Estimates, from a fitted model

# ML-estimated enthalpy of formation [eV/atom]; ML-estimated shear modulus [GPa]
gold trisulfide, 0.00, 14
Na3Au, -0.17, 7.5
YMnPO, -2.2, 40
Cr3Ge4, -0.09, 67
SnBi3I2Br9, -0.68, 6.6
Tl3BiPbSeCl6, -1.0, 12
Ag7Si3, 0.07, 34
NbCl₁.₄Ag₀.₆, -1.0, 23
Ce₃Si₂, -0.74, 30
NaSbBi, -0.26, 10
GaHSe₂, -0.52, 18
Pd₃Sb₂, -0.52, 26
Rb₂PbBr₆, -1.3, 6.1
OsSn₃, -0.06, 52
Er2Se2O, -2.8, 40
thallium(III) oxide fluoride, -1.3, 34
LiMgF₃, -3.6, 52
Zn₇Si₃SeO₁₆, -2.2, 40
Pd2S3, -0.29, 21
H₂O₂Sr, -2.0, 20
YbMn₃, -0.12, 48
Ba₃SnH₂, -0.66, 15
TlF₂C (P2₁/m, No. 11), -1.4, 7.9
Gd₅Ir₂ (C2/c, No. 15), -0.60, 23